Machine-learning estimates, not calculations

| Crystal | Functional | Remark | Result |
|---|---|---|---|
| Fm-3m YSe(100) on Fm-3m KF(100) | ML-r²SCAN+rVV10 | this method failed a lab check: work of separation | work per unit area to separate the interface into two free surfaces 0.42 J m⁻² |
| P4_2/ncm AuI(001) on Fm-3m PbSe(110) | ML-r²SCAN+rVV10 | - | work per unit area to separate the interface into two free surfaces 0.32 J m⁻² |
| R-3m NaScO2(10-14) on P-3m1 ZrS2(0001) | ML-r²SCAN+rVV10 | - | work per unit area to separate the interface into two free surfaces 0.43 J m⁻² |
| R-3m RbSmSe2(10-14) on R-3m RbErS2(10-11) | ML-r²SCAN+rVV10 | - | work per unit area to separate the interface into two free surfaces 0.45 J m⁻² |
| Fm-3m Cu(111) on Pnma IrGe(101) | ML-r²SCAN+rVV10 | - | work per unit area to separate the interface into two free surfaces 3.1 J m⁻² |
| Pnma NiGe(001) on R-3m BaGeF6(11-20) | ML-r²SCAN+rVV10 | this method failed a lab check: work of separation | work per unit area to separate the interface into two free surfaces 0.33 J m⁻² |
| Pnma TiB(001) on Fm-3m LiF(100) | ML-r²SCAN+rVV10 | this method failed a lab check: work of separation | work per unit area to separate the interface into two free surfaces 0.85 J m⁻² |
| Pm-3m ScPt3(100) on P6_3/mmc Zn(0001) | ML-r²SCAN+rVV10 | - | work per unit area to separate the interface into two free surfaces 3.17 J m⁻² |
| Pm-3n Nb3Te(110) on F-43m CuCl(110) | ML-r²SCAN+rVV10 | this method failed a lab check: work of separation | work per unit area to separate the interface into two free surfaces 2.6 J m⁻² |
| I4/mmm TiGa3(112) on P3_221 SiO2(10-10) | ML-r²SCAN+rVV10 | this method failed a lab check: work of separation | work per unit area to separate the interface into two free surfaces 2.67 J m⁻² |
| P-6m2 NbN(10-11) on C2/m AlNbO4(001) | ML-r²SCAN+rVV10 | this method failed a lab check: work of separation | work per unit area to separate the interface into two free surfaces 2.02 J m⁻² |
| Fd-3m LaRu2(111) on Fm-3m K2Pt(111) | ML-r²SCAN+rVV10 | this method failed a lab check: work of separation | work per unit area to separate the interface into two free surfaces 1.58 J m⁻² |
| Pm-3m ErMg(100) on P6_3mc GaN(10-10) | ML-r²SCAN+rVV10 | this method failed a lab check: work of separation | work per unit area to separate the interface into two free surfaces 3.03 J m⁻² |
| AgMg(110) in contact with zircon-structured ScPO4(100) | ML-r²SCAN+rVV10 | this method failed a lab check: a work of adhesion's change between two substrates | reversible work per unit area to separate the interface into two free surfaces 0.78 J m⁻² |
| P4/mmm TiAlN2(001) [rock salt (100)] on Cmme Pb2OClF(010) | ML-r²SCAN+rVV10 | this method failed a lab check: work of separation | work per unit area to separate the interface into two free surfaces 0.74 J m⁻² |
| F-43m BAs(110) on Fm-3m CdF2(111) | ML-r²SCAN+rVV10 | - | work per unit area to separate the interface into two free surfaces 1.52 J m⁻² |
| Fd-3m YIr2(110) on Cmcm Ta3N5(001) | ML-r²SCAN+rVV10 | this method failed a lab check: work of separation | work per unit area to separate the interface into two free surfaces 2.56 J m⁻² |
| Im-3m Fe(110) on Pm-3m SrTiO3(110) | ML-r²SCAN+rVV10 | this method failed a lab check: work of separation | work per unit area to separate the interface into two free surfaces 1.61 J m⁻² |
| Re(0001) in contact with B-type pentoxide-structured Nb2O5(100) | ML-r²SCAN+rVV10 | this method failed a lab check: a work of adhesion's change between two substrates | reversible work per unit area to separate the interface into two free surfaces 1.46 J m⁻² |
| Pm-3m SrTiO3(110) on I-4 Cu2ZnSnSe4(100) | ML-r²SCAN+rVV10 | - | work per unit area to separate the interface into two free surfaces 0.35 J m⁻² |
| Cmcm CrB(021) on Cmc21 MoP2(021) | ML-r²SCAN+rVV10 | - | work per unit area to separate the interface into two free surfaces 4.05 J m⁻² |
| P-4m2 HgCdTe2(100) [zincblende (110)] on F-43m TiCoSb(110) | ML-r²SCAN+rVV10 | - | work per unit area to separate the interface into two free surfaces 1.41 J m⁻² |
| Pd(001) in contact with Mg-terminated aluminium diboride-structured MgB2(0001) | ML-r²SCAN+rVV10 | this method has passed no lab check, and failed one on pairs that react | reversible work per unit area to separate the interface into two free surfaces 4.27 J m⁻² |
| P4/mmm MnGa(001) on F-43m GaSb(100) | ML-r²SCAN+rVV10 | this method failed a lab check: work of separation | work per unit area to separate the interface into two free surfaces 2.24 J m⁻² |
| Fm-3m Cu(100) on R-3m NaLuS2(10-14) | ML-r²SCAN+rVV10 | this method failed a lab check: work of separation | work per unit area to separate the interface into two free surfaces 1.08 J m⁻² |
| P-6m2 ZrTe(10-11) on Cmc2_1 Ge2ON2(110) | ML-r²SCAN+rVV10 | this method failed a lab check: work of separation | work per unit area to separate the interface into two free surfaces 2.69 J m⁻² |
| Imm2 Cu2SnTe3(010) on P6/mmm SrAg5(10-10) | ML-r²SCAN+rVV10 | - | work per unit area to separate the interface into two free surfaces 1.33 J m⁻² |
| Fm-3m LaBi(100) on Fd-3m ZrW2(111) | ML-r²SCAN+rVV10 | - | work per unit area to separate the interface into two free surfaces 2.44 J m⁻² |
| P3_121 BiPO4(10-10) on R-3m Sb2Te2Se(0001) | ML-r²SCAN+rVV10 | - | work per unit area to separate the interface into two free surfaces 0.16 J m⁻² |
| P6/mmm TiB2(0001) on P2_12_12_1 GeF2(101) | ML-r²SCAN+rVV10 | this method failed a lab check: work of separation | work per unit area to separate the interface into two free surfaces 3.26 J m⁻² |
| F-43m CdSe(110) on Pa-3 SrN2O6(110) | ML-r²SCAN+rVV10 | - | work per unit area to separate the interface into two free surfaces 0.28 J m⁻² |
| P-62m Pd2Si(10-10) on Cmcm TiSi2(001) | ML-r²SCAN+rVV10 | - | work per unit area to separate the interface into two free surfaces 3.09 J m⁻² |